Estimates for ideal, clean interfaces

* HgCdO2(11-1)/cubic C(111) junction: surrogate r2SCAN+rVV10 work of separation 2.11 J/m²
* P4/mmm MnPd(110) on P-3m1 CaMg2N2(0001): surrogate r2SCAN+rVV10 (remark: this method failed a lab check: work of separation) work of separation 1.53 J/m²
* Fm-3m Au(111) on Fm-3m K2S(110): surrogate r2SCAN+rVV10 (remark: this method failed a lab check: work of separation) work of separation 0.78 J/m²
* VN(100)/Cu2ZnGeS4(001) junction: surrogate r2SCAN+rVV10 (remark: this method failed a lab check: work of separation) work of separation 0.81 J/m²
* Si2N2O(110)/YAlO3(100) junction: surrogate r2SCAN+rVV10 work of separation 1.92 J/m²
* LaSF(101)/LiCoO2(10-14) junction: surrogate r2SCAN+rVV10 work of separation 0.56 J/m²
* Cu3NbSe4(110)/ZnGa2O4(110) junction: surrogate r2SCAN+rVV10 work of separation 1.15 J/m²
* ZrNi3(10-10)/Mn2Au(110) junction: surrogate r2SCAN+rVV10 work of separation 3.53 J/m²
* K(110)/C(111) (diamond structure): surrogate r2SCAN+rVV10 (remark: this method failed its lab check) work of separation 0.77 J/m²
* YGa2(11-20)/Ru7B3(0001) junction: surrogate r2SCAN+rVV10 work of separation 3.89 J/m²
* TiRu(100)/MgH2(100) junction: surrogate r2SCAN+rVV10 (remark: this method failed a lab check: work of separation) work of separation 2.79 J/m²
* YZn(100)/K2PtS2(011) junction: surrogate r2SCAN+rVV10 (remark: this method failed a lab check: work of separation) work of separation 0.98 J/m²